Estimates for ideal, clean interfaces

compound	method	remark	interfacial work of separation [J/m^2]
PtTe2(0001)/KZnF3(100) interface	ML-estimated r²SCAN+rVV10	this method failed a lab check: work of separation	0.4
TbZn(111)/Cs(111) interface	ML-estimated r²SCAN+rVV10	-	0.8
V3B2(100)/Ni3Sn4(001) interface	ML-estimated r²SCAN+rVV10	-	3.8
Pb(111)/ZnV2O6(10-1) interface	ML-estimated r²SCAN+rVV10	this method failed a lab check: work of separation	0.5
Na(110) on top of Sb2O3(100)	ML-estimated r²SCAN+rVV10	this method failed a lab check: a work of adhesion's change between two substrates	0.4
HfN(100)/NbSe3(10-1) interface	ML-estimated r²SCAN+rVV10	-	1.3
Ti3SiC2(0001)/LiZnP(110) interface	ML-estimated r²SCAN+rVV10	this method failed a lab check: work of separation	2.8
Sb(0001)/Rb2P3(111) interface	ML-estimated r²SCAN+rVV10	this method failed a lab check: work of separation	0.4